Learned estimates of DFT results for possibly hypothetical materials.

We ran ML-DFT (r2SCAN) on triclinic CrZr7O16 [P1, No. 1] and found that its m_h* is 10 m0.